ML estimates (not first-principles results).

a CaI2 (0001)/tetragonal BaTiO3 (100) heterostructure was studied in ML-r2SCAN+rVV10 with HSE06 band edges, where its VBO (CaI2 − BaTiO3) equals 0.29 eV.
Within ML-r2SCAN+rVV10 with HSE06 band edges, R-3m RbLuSe2(11-20) on R-3m GaGeTe(0001) is found to have a VBO (RbLuSe2 − GaGeTe) of -0.40 eV.
Within ML-r2SCAN+rVV10 with HSE06 band edges, Fm-3m NaCl(100) on R-3m KLuS2(10-11) is found to have a VBO (NaCl − KLuS2) of -2.43 eV.
Within ML-r2SCAN+rVV10 with HSE06 band edges, P-421m BaS3(001) on Pbam PbZrO3(011) is found to have a VBO (BaS3 − PbZrO3) of 0.39 eV.
a Ca3BiN (110)/KH (100) heterostructure was studied in ML-r2SCAN+rVV10 with HSE06 band edges, where its VBO (Ca3BiN − KH) equals 3.40 eV.
Within ML-r2SCAN+rVV10 with HSE06 band edges, a cubic CdS (100)/SiS2 (010) heterostructure is found to have a VBO (CdS − SiS2) of 1.33 eV.
Within ML-r2SCAN+rVV10 with HSE06 band edges, a Si (100)/cubic La2O3 (110) heterostructure is found to have a VBO (Si − La2O3) of 3.02 eV.
an InGaAs2 (100) [zincblende (110)]/NaTmS2 (10-14) heterostructure was studied in ML-r2SCAN+rVV10 with HSE06 band edges (remark: 4f levels left out), where its VBO (InGaAs2 − NaTmS2) equals 1.71 eV.
Pca21 ZrO2(100) on F-43m InP(111)A, fit 4 was studied in ML-r2SCAN+rVV10 with HSE06 band edges, where its VBO (ZrO2 − InP) equals -3.43 eV.
Within ML-r2SCAN+rVV10 with HSE06 band edges, a GeS (100)/TmN (100) heterostructure (remark: 4f levels left out) is found to have a VBO (GeS − TmN) of 0.12 eV.
Within ML-r2SCAN+rVV10 with HSE06 band edges, a CuScS2 (11-20)/CaMg2Bi2 (0001) heterostructure is found to have a VBO (CuScS2 − CaMg2Bi2) of -1.57 eV.
a CaWO4 (001)/AlF3 (10-14) heterostructure, coincidence cell 2 was studied in ML-r2SCAN+rVV10 with HSE06 band edges, where its VBO (CaWO4 − AlF3) equals 2.63 eV.
a TiO2 (112) [I41/amd]/Ba2ZnO3 (001) heterostructure was studied in ML-r2SCAN+rVV10 with HSE06 band edges, where its VBO (TiO2 − Ba2ZnO3) equals -0.82 eV.
Within ML-r2SCAN+rVV10 with HSE06 band edges, an Ag2O3 (010)/RuGa2 (111) heterostructure is found to have a VBO (Ag2O3 − RuGa2) of -1.74 eV.
Within ML-r2SCAN+rVV10 with HSE06 band edges, a PdSe2 (001)/CoAl2O4 (100) heterostructure is found to have a VBO (PdSe2 − CoAl2O4) of 2.12 eV.
Within ML-r2SCAN+rVV10 with HSE06 band edges, an InSb (110)/CdGeAs2 (100) heterostructure is found to have a VBO (InSb − CdGeAs2) of 0.23 eV.
I-43d Sc4C3(110) on Fm-3m YN(100) was studied in ML-r2SCAN+rVV10 with HSE06 band edges, where its VBO (Sc4C3 − YN) equals 1.36 eV.
Within ML-r2SCAN+rVV10 with HSE06 band edges, a BaNiF6 (11-20)/LaP (100) heterostructure is found to have a VBO (BaNiF6 − LaP) of -3.54 eV.
Within ML-r2SCAN+rVV10 with HSE06 band edges, an YCuS2 (100)/hexagonal BN (0001) heterostructure is found to have a VBO (YCuS2 − BN) of 0.67 eV.
an Er2O2Se (0001)/SiO2 (101) [I-42d] heterostructure was studied in ML-r2SCAN+rVV10 with HSE06 band edges (remark: 4f levels left out), where its VBO (Er2O2Se − SiO2) equals 3.73 eV.
Within ML-r2SCAN+rVV10 with HSE06 band edges, a BeS (110)/NaRhO2 (10-14) heterostructure is found to have a VBO (BeS − NaRhO2) of -0.90 eV.
Fm-3m KCl(110) on Fm-3m LiCl(100), fit 2 was studied in ML-r2SCAN+rVV10 with HSE06 band edges, where its VBO (KCl − LiCl) equals 0.05 eV.
a tetragonal GeO2 (101)/AgScSe2 (10-12) heterostructure was studied in ML-r2SCAN+rVV10 with HSE06 band edges, where its VBO (GeO2 − AgScSe2) equals -2.93 eV.
a BaF2 (110)/GdNbO4 (010) heterostructure was studied in ML-r2SCAN+rVV10 with HSE06 band edges (remark: 4f levels left out), where its VBO (BaF2 − GdNbO4) equals -1.72 eV.